Crystal & Space group & Case & Theory & Remark & Result \\
\hline
cuspidine-type Sr4Si2O7F2 & - & Pt substitutional on F & ML-r2SCAN with HSE06 band edges & further charges may be stable & donor ionization energy (0/+1) 4.42 eV \\
IPoBr & C2/m & - & ML-r2SCAN+rVV10 & - & predicted smallest direct gap including spin–orbit coupling (SOC) 0.85 eV \\
CoCdS2 & R-3m & - & ML-DFT-r2SCAN & - & electron mass parallel to the c-axis 1.61 m_e \\
Si10H18N2O2 & R-3c & - & ML-r2SCAN+rVV10 shifted to the HSE06 gap & - & birefringence at a wavelength of 589 nm 0.092 \\
Fe15Mn & Pm-3m & - & ML-DFT-r2SCAN & - & lattice vibrational free energy at 1000 K -310 meV atom⁻¹ \\
Ba2Al3BS8 & Pm & - & ML-r2SCAN+rVV10 & - & electron mass parallel to the c-axis 1.03 m_e \\
Ti2RuO6 & Pbcn & - & ML-DFT-r2SCAN & - & Young's modulus (Y) 252 GPa \\
Fe2Ga4O9 & C2/m & - & ML-DFT-r2SCAN & - & Young's modulus (Y) 202 GPa \\
Sr2V(ScO3)2 & C2/m & - & ML-r2SCAN+U shifted to the HSE06 gap & - & direct-transition absorption onset at α = 1 × 10⁴ cm⁻¹ 2.43 eV \\
Cs2KSbCl6 & P21/c & - & ML-r2SCAN + SOC & - & linear-in-k valence-band spin-splitting parameter 0.0000 eV Å \\
Pt2ZnB2 (201) surface & P4/mbm & - & ML-DFT-r2SCAN & - & tensile surface stress τ averaged over in-plane directions 2.63 N/m \\
NiCr3O8 & P1 & - & ML-r2SCAN+U & - & c_V(298 K) 0.618 J g⁻¹ K⁻¹ \\
Al0.4375Ga0.5625As0.75P0.25/Al0.25Ga0.75As0.8125Sb0.1875 heterojunction, strained to GaAs (110) & - & - & ML-HSE06 + SOC & - & predicted energy gap of Al0.25Ga0.75As0.8125Sb0.1875 1.35 eV \\
MgV4Pd5 & P4/mmm & - & ML-DFT-r2SCAN & - & Debye temperature T_D 400 K \\
Ga(BrO3)3 & P63 & - & ML-DFT-r2SCAN & - & max. longitudinal piezo voltage constant g 345 mV m/N \\
BaAg2SiO4 & I-42m & - & ML-r2SCAN shifted to the HSE06 gap & - & n_o(589 nm) 2.01 \\
Ca2AlBe2 & C2/m & - & ML-r2SCAN+rVV10 & - & dip reflectivity R_dip 48.7 % \\
LaHf2Zr2Cu & P4/mcc & - & ML-DFT-r2SCAN & - & elastic constant C11 139 GPa \\
ZnTi3B3 & P63/m & - & ML-DFT-r2SCAN & - & imaginary part of the dielectric constant due to interband transitions at 0.5 eV 48 \\
Y2PbSnO6 & R3 & at 300 kelvin & ML-r2SCAN+U & - & frequency below which phonons contribute 50% of κ_L 42.9 cm^-1 \\
Y3ZnAu2In3 & Pnma & - & ML-DFT-r2SCAN & - & elastic constant C33 119 GPa \\
NiLa2S4 & Cm & at 300 kelvin & ML-DFT-r2SCAN & - & volumetric specific heat at constant volume 1.71 MJ/(m³ K) \\
Y3Bi2S5 & Pmn21 & - & ML-r2SCAN+rVV10 & - & elastic constant C11 118 GPa \\
Cd2Fe3SiO8 & C2/m & - & ML-r2SCAN+U & - & VB1–VB2 splitting in the spin channel of the VBM 0.176 eV \\
Ba8SeN4Cl6 & C222 & - & ML-r2SCAN + SOC & - & conduction-band spin splitting Δ_c 0.0 meV \\
TlAg(SbF4)2 & R-3 & - & ML-r2SCAN shifted to the HSE06 gap & - & ideal PCE at 0.5 μm absorber thickness (direct transitions only) 0.0 % \\
LiMg4Ga8Ag2Rh2 & P-43n & - & ML-DFT-r2SCAN & - & bulk modulus B 85 GPa \\
BaLu3Zr2Zn4Ag3 & Immm & - & ML-DFT-r2SCAN & - & speed of sound (longitudinal) 3.59 km s⁻¹ \\
SrSeO3 (strontium selenite) & P21/c & at 300 kelvin & ML-DFT-r2SCAN & - & thermal diffusivity of the lattice 1.17 mm²/s \\
CdPa2O6 & Immm & - & ML-DFT-HSE06 & - & refractive index n 2.22 \\
EuPtMg2 & Cmcm & - & ML-r2SCAN+U & - & magnon bandwidth 5.4 meV \\
AgAl3As2O2 & P-4m2 & - & ML-DFT-r2SCAN & - & lattice vibrational free energy at 50 K 53.9 meV atom⁻¹ \\